As a reference point, SnInSeI3 has an ML-estimated highest phonon frequency of 183 cm⁻¹.

<!-- erbium ytterbium silicide (Er0.6Yb0.4Si) ML-estimated Young modulus: 150 GPa -->

AgEr4AsS8 is associated with an ML-estimated shear modulus of 34.9 GPa.

We take the ML-estimated hardness of intermetallic Bi2Pd2Rh to be 2.2 GPa.

yeah Ti0.2Ge0.8O2 has an ML-estimated band gap energy of 3.63 electronvolts

cubic cesium nickel silver fluoride (Cs2NiAgF6) [Fm-3m, no. 225] has an ML-estimated lattice constant a of 5.430 Å at room temperature.

Gd2K2Sb2O9 shows an ML-estimated band gap of around 3.9 eV.

We note that Ni2Cd3Li2As2P2 has an ML-estimated volume per atom of 17.1 Å³.